These calculated values have been blurred a little, so none is exact

With approximate HSE06, we obtain for the (Zr_Hf–C_O) defect complex in o-HfO2 (Pca2_1) a transition level above valence band (+1/-2) of 3.36 eV.
Calculations on the (H_i–Ti_Al) defect complex in α-Al2O3 with approximate HSE06 yield a binding energy (positive if they attract) (between neutral defects) of 1.74 eV.